| compound | space group | case | functional | remark | result |
|---|---|---|---|---|---|
| Ca3Pd7Ga2 | R-3m | (0001) surface | ML-DFT-r2SCAN | - | electron work function 2.93 eV |
| monoclinic SrAl2O4 | - | Mg(Al), at the allowed chemical potentials that minimize its formation energy | ML-r2SCAN with HSE06 band edges | further charges may be stable | defect formation energy E^f for a mid-gap Fermi level 0.82 eV |
| sigma-phase Nb2Al | - | aluminum–niobium anti-site defect pair, charge: 0 | ML-DFT-r2SCAN | - | ΔE for site exchange of a nearby atom pair 1.38 eV |
| Ba3In(FeO3)3 | R-3 | neutral O vacancy, O-rich | ML-DFT-r2SCAN | - | E_f 3.98 eV |